The following values are all machine-learning estimates of the named functional's results, rather than calculations or measurements. Some random noise has been added.

The ML-estimated HSE06 functional places the binding energy (positive if they attract) (between neutral defects) for a vacancy of Ga next to interstitial Pt in zinc-blende GaP (F-43m) at about 4.9 eV.
Turning to a defect pair of P substituting for O and H substituting for O in θ-aluminum oxide (C2/m), the ML-estimated HSE06 E_bind for neutral defects (positive means attraction) amounts to about 0.6 eV.
For Sc in an interstitial position adjacent to a Te-for-O substitution (Scᵢ–Te_O) in cassiterite (SnO₂), the binding energy (positive if they attract) (between neutral defects) expected from ML-estimated HSE06 is about 0.2 eV.
What does ML-estimated HSE06 give for the binding energy of the complex (neutral defects, positive means attraction) of C on As's site next to Na on Al's site in zinc-blende AlAs (F-43m)? 0.6 eV.
For Te-site F neighboring Zn-site Ni in ZnTe, the Eb for neutral pair from neutral constituents (positive means attraction) expected from ML-estimated HSE06 is 0.54 eV.
ML-estimated HSE06 E$_{bind}$ (> 0 is attractive) for neutral pair from neutral constituents for Mn on Ca's site next to interstitial Li in CaF2 (Fm-3m): 1.5 eV.
As for Bi substituting for Te adjacent to a Na interstitial in CdTe, the binding energy (isolated defects minus complex) for neutral defects with ML-estimated HSE06 comes out at 1.64 eV.
